Estimates from a network trained on simulations for materials that may not exist (not calculations)

Within ML-r2SCAN meta-GGA, CsAsSe6 (P-3c1) is found to have a shear modulus of 6 GPa. the In(101)/YTaO4(010) interface was studied in ML-r2SCAN+rVV10 (remark: this method failed a lab check), where its work of separation equals 0.4 J/m².